compound & space group & case & method & result \\
\hline
Ti4Sb2I3 & P-3m1 & - & ML-r²SCAN+rVV10 & volume 26.5 A^3/atom \\
orthorhombic Zn$_{2}$Au$_{8}$In$_{3}$ intermetallic & Cmmm & - & ML-DFT (r2SCAN) & cohesive energy with SOC 3.07 eV atom⁻¹ \\
RbAgO (110) [I4/mmm]/MoTe$_{2}$ (0001) [P6$_{3}$/mmc] heterojunction & - & - & ML-r²SCAN+rVV10 with HSE06 band edges & CBM of the film relative to the substrate 1.75 eV \\
orthorhombic yttrium hafnium gallium arsenide Y$_{2}$Hf$_{2}$GaAs$_{5}$ & Cmmm & - & ML-DFT (r2SCAN) & vibrational free energy at 1000 K -430 meV atom⁻¹ \\
trigonal ordered Mg$_{0.5}$Zn$_{0.5}$RhGa & P$\bar{3}$m1 & - & ML-DFT (r2SCAN) & Im ε$_{inter}$ at ħω = 3 eV 9.5 \\
orthorhombic iridium indium boride Ir$_{3}$InB$_{2}$ & Pmma & - & ML-DFT (r2SCAN) & bare conduction-electron plasma energy E$_{p}$ 4.43 eV \\
ZnAl2SiN4 & P21 & - & ML-r²SCAN + SOC & conduction-electron spin splitting 0.0 meV \\
orthorhombic Y$_{2}$CoPt intermetallic & Amm2 & - & ML-DFT (r2SCAN) & reflectivity (550 nm) 54.9 % \\
LaAcGeSe & R3m & - & ML-r²SCAN+rVV10 & reflectance dip wavelength 559 nm \\
Ag2ScAlSe4 & R3m & - & ML-r²SCAN+rVV10 & Debye temperature Θ$_{D}$ based on the mean phonon frequency ⟨ω⟩ 276 K \\
triclinic H$_{11}$LaO$_{5}$Si$_{13}$ & P$\bar{1}$ & - & ML-r²SCAN+rVV10 shifted to the HSE06 gap & E$_{onset}$ (direct absorption, α = 1/μm) 2.86 eV \\
cubic molybdenum iron strontium carbide Mo$_{3}$FeSr$_{2}$C & Fd$\bar{3}$m & - & ML-DFT (r2SCAN) & saturation magnetic polarisation J$_{s}$ 0.100 T \\
rhombohedral Al$_{6}$Ca$_{4}$Cu$_{8}$Si$_{6}$Y$_{5}$ & R32 & - & ML-DFT (r2SCAN) & crystal density 4.37 g/cm^3 \\
Ti3SeBr7 & P3 & - & ML-r²SCAN+U+rVV10 & hole effective mass m$_{h}$* in the (001) plane 6.8 m₀ \\
SbAsO3 & C2/c & at 300 K & ML-r²SCAN+U & phonon thermal conductivity (κ$_{ph}$) 1.93 W/(m K) \\
monoclinic rhodium iridium phosphide RhIr$_{3}$P$_{4}$ & Pm & - & ML-DFT (r2SCAN) & Im ε$_{inter}$ at ħω = 5 eV 13.1 \\
tetragonal CrGdO$_{6}$Sb & P4$_{2}$nm & - & ML-r²SCAN+U & phonon band centre 371 cm-1 \\
SrNi2O & R-3m & - & ML-DFT (r2SCAN) & product of electrical resistivity ρ and carrier mean free path λ 23.5 ×10⁻¹⁶ Ω m² \\
rhombohedral Zr$_{3}$Ni$_{8}$Al intermetallic & R3m & - & ML-DFT (r2SCAN) & lateral contraction ratio ν 0.315 \\
monoclinic cesium silver rhenium bromide Cs$_{2}$AgReBr$_{8}$ & P2$_{1}$/c & - & ML-r²SCAN+U & electron DOS mass m$_{de}$ 3.3 m₀ \\
SnAg5Ga2 & Immm & - & ML-DFT (r2SCAN) & Im ε$_{inter}$ at ħω = 0.5 eV 104 \\
cubic potassium vanadium oxide K$_{2}$V$_{2}$O$_{7}$ & Fd$\bar{3}$m & - & ML-r²SCAN+U & spacing of the two lowest conduction bands in the spin channel of the CBM 0.01 eV \\
RbLaGeO$_4$ & Pnma, orthorhombic & - & ML-r²SCAN shifted to the HSE06 gap & estimated absorption onset relative to the band gap 0.258 eV \\
hexagonal zirconium tantalum copper boride ZrTaCuB$_{2}$ & P6$_{3}$mc & - & ML-DFT (r2SCAN) & volume 12.4 A^3/atom \\
tetragonal yttrium zinc germanide Y$_{2}$Zn$_{3}$Ge & I$\bar{4}$ & - & ML-DFT (r2SCAN) & Im ε$_{inter}$ at ħω = 1.25 eV 26.0 \\
BaCoIr & Imma & - & ML-DFT (r2SCAN) & Im ε$_{inter}$ at ħω = 0.5 eV 30.0 \\
InU2Te4 & I-42d & - & ML-r²SCAN+rVV10 & cohesive energy per atom 4.37 eV atom⁻¹ \\
HfMn3Ni4 & Im-3m & - & ML-DFT (r2SCAN) & formation enthalpy with spin-orbit coupling -0.29 eV atom⁻¹ \\
Ba2CuAsO & P21/m & - & ML-DFT (r2SCAN) & splitting between the lowest and second-lowest conduction bands 0.14 eV \\
hexagonal Ge$_{2}$Hf$_{3}$Pd$_{3}$Si & P$\bar{6}$2m & - & ML-DFT (r2SCAN) & A$_{U}$ 0.193 \\
Zr15V2W31O128 & R3 & - & ML-DFT (r2SCAN) & average elastic wave velocity v$_{m}$ 2.44 km/s \\
orthorhombic ordered Rb$_{0.5}$Li$_{0.5}$PuS$_{2}$ & Cmcm & - & ML-DFT (r2SCAN) & m$_{e}$*[001] 7.8 m₀ \\